Estimates from a network trained on simulations for materials that may not exist.

Na3Ba3BiAs2 (space group P-62m) by ML-r2SCAN+rVV10 -> valence-band hole effective mass 0.4 m_0